Estimated by a model fitted to DFT

c-In2O3, O_In-V_In complex / ML-estimated HSE06 / binding energy (positive if they attract) (O_In(0) + v_In(0) → O_In–v_In(0)) 1.71 eV
α-quartz SiO2, one Te atom in place of a host O atom paired with substitutional Be on the Si site at nearest-neighbour distance / ML-predicted HSE06 / energy gain upon Be_Si(+1) + Te_O(+2) → Be_Si–Te_O(+3) 6.64 eV
diamond cubic Si [Fd-3m], interstitial Ni atom with an interstitial Ni atom as its nearest neighbour / ML-estimated HSE06 / binding energy for Ni_i(0) + Ni_i(0) → Ni_i–Ni_i(0) 0.12 eV
wurtzite GaN, Al_Ga substitutional defect as a nearest neighbour of La at a site normally held by Ga / ML-predicted HSE06 / binding energy associated with Al_Ga(0) + La_Ga(+1) → Al_Ga–La_Ga(+1) 0.1 eV
diamond (carbon), defect pair of the vanadium interstitial and the vanadium interstitial / estimated HSE06 / binding energy (> 0 is attractive) for neutral defects 3.67 eV
monoclinic HfO2, substitutional P on the Hf site immediately neighbouring the Ta-on-Hf substitution / ML-HSE06 / binding energy of the pair in charge state -3 0.45 eV
InGaZnO4 [P2/m], first-neighbour pair formed by N substituting for O and the Be-on-Ga substitution, an ordered alloy / ML-HSE06 / complex binding energy for total charge -1 -0.06 eV
zinc-blende GaP, 1NN complex of substitutional Cd on the Ga site with Be at an interstitial site / ML-HSE06 / binding energy (positive if they attract) (Fermi level at mid-gap) 1.12 eV
wurtzite AlN, complex of W on the Al site and the N vacancy / surrogate HSE06 / charge-neutral pair binding energy 2.65 eV
β-Ga2O3, B atom occupying a Ga site next to Be replacing a Ga atom / ML-predicted HSE06 / binding energy (positive if they attract) (Fermi level at the conduction band's bottom) 0.01 eV
germanium, one F atom in place of a host Ge atom in the first coordination shell of As occupying one Ge site / estimated HSE06 / charge-conserving binding energy for As_Ge(+1) + F_Ge(-1) + e⁻ → As_Ge–F_Ge(-1) 1.41 eV
SiGe, ordered as zinc blende (the real alloy is random), C on Ge's site next to Ga on Ge's site / surrogate HSE06 / neutral binding energy 0.11 eV